| Compound | Space group | Method | Estimated band gap [eV] |
|---|---|---|---|
| orthorhombic MgSn₂CN₂ | Cmc2₁, #36 | ML-hybrid DFT (HSE06) | 1.84 |